# Learned estimates of DFT results for materials that may not exist (not calculations)

[ML-r²SCAN+rVV10 with HSE06 band edges] TiN (110) contact to ML WS2 (remark: this method failed a lab check): electron barrier = 0.3 eV
[ML-r²SCAN] K4CdSeS2 (space group P-1), (001) facet: ionization potential = 3.6 eV
[ML-optB86b-vdW] Cd5Te6 (space group R-3m): estimated band gap = 0.0 eV
[ML-r²SCAN] ScTcAl (space group Imma): bulk modulus = 141 GPa
[ML-r²SCAN on a learned potential's paths] NaNi2CoO6 (space group P6_3/m), O_i diffusion, ion charge: -2, path: the easiest: migration barrier = 1.2 eV
[ML-r²SCAN] MgCoRhAl (space group F-43m), (100) facet: work function = 3.9 eV
[ML-optB86b-vdW] LaSbOAs2 (space group P4/nmm): estimated band gap = 0.0 eV
[ML-r²SCAN+U and HSE06] Cr2Co4Pd3F24 (space group P-1): static permittivity = 7
[ML-r²SCAN] Ca2PH (space group R-3m) (remark: without LO-TO splitting): top optical phonon = 718 cm⁻¹
[ML-HSE06+SOC] AlAs0.75Sb0.25/In0.625Al0.3125Ga0.0625As on InP(001) (remark: this method failed a lab check): electron barrier from the first layer into the second = -0.5 eV
[ML-r²SCAN] La2Sr12Cu5 (space group R-3m): energy of formation = 0.0 eV per atom
[ML-r²SCAN+rVV10] Tl2SnTiSe4 (space group I-42m): estimated band gap = 1.1 eV
[ML-r²SCAN+rVV10] Cu (111) on top of NbSi2 (11−21) (C40 structure) (remark: this method failed a lab check): work of separation = 3.2 J/m²
[ML-r²SCAN+rVV10] Cu (111) on top of LiF (110) (rock salt structure) (remark: this method failed a lab check): work of separation = 0.5 J/m²
[ML-r²SCAN] stack with a mixed oxide of lanthanum (75%) and lithium (25%) between amorphous SiO2 and amorphous HfO2 (remark: a learned potential made the glass; this method failed a lab check; the HfO2 is largely crystalline): threshold shift = -0.74 V
[ML-r²SCAN+rVV10] NaCl (100)/Pt2Si3 (0001) (remark: this method failed a lab check): work of separation = 0.5 J/m²
[ML-HSE06] Ca6Mg2ZnSe6S3 (space group P1): energy of formation = -1.9 eV per atom
[ML-HSE06+SOC] InGaSb (In fraction 0.1875)/In0.5Al0.5As0.25P0.75 heterojunction on GaSb(001) (remark: this method failed a lab check): electron barrier from the first layer into the second = 0.0 eV
[ML-r²SCAN+rVV10] Sr2Ca2SiCO8 (space group I4/mmm): shear modulus = 63 GPa
[ML-r²SCAN] Ga4GeSb2Se (space group I-4), temperature: 300: mean lattice thermal conductivity with one isotope of each element at 300 K by the Boltzmann equation in r2SCAN = 10 W/(m K)
[ML-HSE06] CdAlSbSe (space group I212121): electronic permittivity = 8.0
[ML-r²SCAN+U] Na2CuMnO4 (space group P2/m), Na_Mn + Mn_Na antisite pair, charge: 0: energy to exchange two nearby atoms = 2.1 eV
[ML-r²SCAN] InAlB2O6 (space group C2/c): shear modulus = 118 GPa
[ML-r²SCAN+rVV10] NiPdTe2 (space group Immm): estimated band gap = 0.0 eV
[ML-r²SCAN+rVV10 with HSE06 band edges] Cd (0001)/Si2N2O (010) stack (remark: this method failed a lab check): electron barrier = 4.3 eV
[ML-r²SCAN] Ti3Cu2P3 (space group Immm): estimated band gap = 0.0 eV
[ML-HSE06] Ba9Sr3Y6As4Pt2 (space group P-62m): estimated band gap = 0.0 eV
[ML-r²SCAN] CaYCuAs2 (space group P63mc), (11-20) surface: ionization potential = 4.0 eV
[ML-r²SCAN+U+rVV10] Cs2PbNiCl6 (space group Fm-3m): hole mass = 0.8 m_e
[ML-HSE06+SOC] InAlP (In fraction 0.5)/In0.375Ga0.625As0.5625P0.4375 heterojunction on GaAs(001) (remark: this method failed a lab check): hole barrier from the first layer into the second = -0.7 eV
[ML-r²SCAN+rVV10 with HSE06 band edges] Au (111) on top of ScN (001) (rock salt structure): electron barrier = 0.2 eV
[ML-r²SCAN+U] Sc2AlVO6 (space group R3) (remark: without LO-TO splitting): top optical phonon = 695 cm⁻¹